Estimates for ideal, clean interfaces

- Ti₃InN(110) (Pm-3m) grown on Rb₂HgO₂(001) (I4/mmm): surrogate r²SCAN+rVV10 (remark: this method failed a lab check: work of separation) work of separation 3.37 J/m²
- NiSi(011) (Pnma) grown on ErMg(100) (Pm-3m): surrogate r²SCAN+rVV10 work of separation 3.56 J/m²
- HfTe₂(0001) (P-3m1) grown on RbNdS₂(10-14) (R-3m): surrogate r²SCAN+rVV10 (remark: this method failed a lab check: work of separation) work of separation 0.32 J/m²
- NiGe(001) (Pnma) grown on Al(100) (Fm-3m): surrogate r²SCAN+rVV10 work of separation 2.27 J/m²
- Y₂C(0001) (R-3m) grown on MgSiN₂(100) (Pna2₁): surrogate r²SCAN+rVV10 (remark: this method failed a lab check: work of separation) work of separation 2.38 J/m²
- Fm-3m Rh(111) on Fm-3m NiSi2(111): surrogate r²SCAN+rVV10 work of separation 4.48 J/m²
- LuN(100) (Fm-3m) grown on LaRhO₃(110) (Pnma): surrogate r²SCAN+rVV10 work of separation 1.96 J/m²
- Co(100) (Fm-3m) grown on SnSb₂Te₄(0001) (R-3m): surrogate r²SCAN+rVV10 (remark: this method failed a lab check: work of separation) work of separation 1.91 J/m²